ML-r2SCAN meta-GGA gives a PdSn3 contact on SiGe (110) an interface energy of 0.65 J/m².
ML-r2SCAN meta-GGA gives Rh2Si on AlGaN2(000-1) an interface energy of 2.15 J/m².
ML-r2SCAN meta-GGA predicts that an YH2 contact on β-Ga2O3 (001) has an interface energy of -3.31 J/m².
ML-r2SCAN meta-GGA predicts that a ScCu2Ga contact on CdS (000-1) has an interface energy of -1.40 J/m².
ML-r2SCAN meta-GGA predicts that a Li contact on InGaP2 (110) has an interface energy of -2.92 J/m².
ML-r2SCAN meta-GGA gives a Nb3Ga2 contact on diamond (111) an interface energy of 3.68 J/m².
ML-r2SCAN meta-GGA gives a ScIr contact on Si (100), with Mg segregation an interface energy of 0.55 J/m².
ML-r2SCAN meta-GGA gives an YAu contact on CdSe (10-10) an interface energy of -1.19 J/m².
ML-r2SCAN meta-GGA gives a V3Ir contact on 4H-SiC (0001) an interface energy of 2.07 J/m².
ML-r2SCAN meta-GGA gives an Er contact on ZnS (110) an interface energy of -4.27 J/m².
ML-r2SCAN meta-GGA predicts that ZrIr2 on Si(001) has an interface energy of -0.02 J/m².
ML-r2SCAN meta-GGA gives a HfOs contact on ZnSe (001) an interface energy of 0.82 J/m².
ML-r2SCAN meta-GGA predicts that Ta3B4 on BAs(001) has an interface energy of 1.97 J/m².
ML-r2SCAN meta-GGA gives a Pt3Sn contact on CdSe (0001) an interface energy of 0.80 J/m².
ML-r2SCAN meta-GGA predicts that Ti2Ga on Ga2AsP(001) has an interface energy of 0.26 J/m².
ML-r2SCAN meta-GGA gives a HfGe2 contact on In2AsP (110) an interface energy of 0.40 J/m².
ML-r2SCAN meta-GGA gives a Mo3Os contact on InP (110) an interface energy of 1.05 J/m².
ML-r2SCAN meta-GGA predicts that YTe on BeTe(110) has an interface energy of -0.42 J/m².
ML-r2SCAN meta-GGA predicts that a ZrRu contact on Ga2AsP (110) has an interface energy of 0.60 J/m².
ML-r2SCAN meta-GGA predicts that a K contact on In2AsP (110) has an interface energy of -0.40 J/m².
ML-r2SCAN meta-GGA predicts that a Pd2Ga contact on InAlAs2 (001) has an interface energy of 0.81 J/m².
ML-r2SCAN meta-GGA gives YIn on Si(110) an interface energy of 0.06 J/m².
ML-r2SCAN meta-GGA predicts that WSi2 on AlSb(110) has an interface energy of 1.88 J/m².
ML-r2SCAN meta-GGA gives a MoSi2 contact on InGaP2 (110) an interface energy of 1.77 J/m².